Estimated by a model fitted to DFT

Pnma HfSi(001) on P-3m1 Cs2PtC2(11-20)
functional: ML-r2SCAN+rVV10
remark: this method failed a lab check: work of separation
ideal work of separation: 1 J m-2

tetragonal PaAs2(001) on a TaN(11-20) [P-62m] substrate
functional: ML-r2SCAN+rVV10
ideal work of separation: 1.2 J m-2

AgMg(110) on Ga2O3(11−20) (corundum structure)
functional: ML-r2SCAN+rVV10
remark: this method failed a lab check: a work of adhesion's change between two substrates
ideal work of separation: 1.6 J m-2

Cmcm Nb2B3(010) on Pnma SrSnO3(001)
functional: ML-r2SCAN+rVV10
remark: this method failed a lab check: work of separation
ideal work of separation: 3.2 J m-2

Fm-3m Rh2P(100) on F-43m AlSb(110)
functional: ML-r2SCAN+rVV10
remark: this method failed a lab check: work of separation
ideal work of separation: 3.3 J m-2

bct Pa(110) on a tetragonal MoO2(100) substrate
functional: ML-r2SCAN+rVV10
ideal work of separation: 3.9 J m-2

hexagonal CdSe(0001)A on a trigonal CaZn2As2(10-11) substrate
functional: ML-r2SCAN+rVV10
ideal work of separation: 0.6 J m-2

hexagonal YCu5(10-10) on a cubic CaS(100) substrate
functional: ML-r2SCAN+rVV10
remark: this method failed a lab check: work of separation
ideal work of separation: 1 J m-2